triclinic Sr2MnO4 (#1) by ML-r2SCAN+U -> hole effective mass m_h* 8.0 m_0